Q: What does ML-r2SCAN+rVV10 give for a film of tetragonal InGaAs₂ (100) [zincblende (110)] on tetragonal BaTe₃ (001) (remark: this method failed a lab check)?
A: The work of separation per unit area is 0.5 J m-2.